Sr6Si2Sn3O14 (I4/mmm) was studied in ML-DFT-r2SCAN, where its bulk modulus B0 equals 108 GPa.